# Estimates from a network trained on simulations for known or invented materials (not simulated directly)

With ML-r²SCAN+rVV10 with HSE06 band edges, we obtain for I-42d CuBS2(101) on R-3m TlBiS2(10-11), fit 2 a valence offset (film less substrate) of -0.30 eV.
Calculations on tetragonal ZrO2(100) grown on Cs2O(0001), fit 2 with ML-r²SCAN+rVV10 with HSE06 band edges yield a valence offset (film less substrate) of -4.17 eV.
Calculations on MgSiN2(010) grown on Ta2O5(100) with ML-r²SCAN+rVV10 with HSE06 band edges yield a valence offset (film less substrate) of 0.88 eV.
With ML-r²SCAN+rVV10 with HSE06 band edges, we obtain for GaAs(110) grown on HfSe2(0001) a valence offset (film less substrate) of 0.57 eV.